GdTeAt (Pmmn) was studied in ML-DFT-HSE06, where its predicted energy gap equals 2.1 eV.
Within ML-r2SCAN with HSE06 band edges, SrSi on CdZnTe2(001) (remark: this method failed a lab check) is found to have a barrier height Φ_Bn of 0.1 eV.
Within ML-r2SCAN+rVV10, a Ni(001)/ScPO4(100) (zircon structure) stack (remark: this method failed a lab check) is found to have a separation work of 1.0 J/m2.
Within ML-r2SCAN with HSE06 band edges, Tb on In's site in InAl3P4 (P-43m) (remark: further charges may be stable; 4f levels left out) is found to have a charge-state transition level (0/+) referenced to the VBM of 0.0 eV.
an In(001) contact to monolayer MoSe2 was studied in ML-r2SCAN+rVV10, where its unrelaxed separation energy per unit area equals 0.4 J/m2.
Ba2BiNbO6 (Pn-3) was studied in ML-DFT-r2SCAN, where its m_h equals 0.4 m_0.
Within ML-r2SCAN with HSE06's shift, a-Te59Mg29Si12 (remark: a learned potential made the glass; this method failed a lab check) is found to have a predicted Tauc-plot optical bandgap of 1.8 eV.
The (100) face of Se4SiTh (I-42d) was studied in ML-DFT-r2SCAN, where its VBM depth below vacuum equals 6.0 eV.
Within ML-r2SCAN+rVV10 with HSE06 band edges, an orthorhombic Cu3Al(001) contact to orthorhombic Sb2S3(100) (remark: this method failed a lab check) is found to have a barrier height Φ_Bn of 0.6 eV.
Co13Al11 (P4/mmm) was studied in ML-DFT-HSE06, where its predicted energy gap equals 0.0 eV.
Within ML-DFT-HSE06, Br3H2SY (P21) is found to have a predicted energy gap of 4.8 eV.
Ba3GeMgO8Si (P-1) was studied in ML-DFT-HSE06, where its formation energy equals -2.8 eV per atom.